Estimated by a model fitted to DFT

formula; functional; remark; work of separation [J/m²]
Pm-3m NbRh3(110) on Fm-3m LaH2(110); ML-predicted r2SCAN+rVV10; -; 3.5
MAX-phase V2GaC(0001)/cubic Pd13Te3(111) stack; ML-predicted r2SCAN+rVV10; -; 4
trigonal Pr2O2S(01-11)/tetragonal LaCuOS(102) stack; ML-predicted r2SCAN+rVV10; -; 1
tetragonal W5Si3(110)/rhombohedral GaF3(10-14) stack; ML-predicted r2SCAN+rVV10; this method failed a lab check: work of separation; 1.7
WC-type MoP(0001)/L10 MnPt(101) stack; ML-predicted r2SCAN+rVV10; -; 4.3
P6/mmm LaCu2(0001) on P-3m1 Ti2O(10-10); ML-predicted r2SCAN+rVV10; -; 3.6
hexagonal NiSb(0001)/cubic FeCo(110) stack; ML-predicted r2SCAN+rVV10; -; 3.5
fcc Au(100)/antiperovskite Ti3InN(100) stack; ML-predicted r2SCAN+rVV10; -; 3.5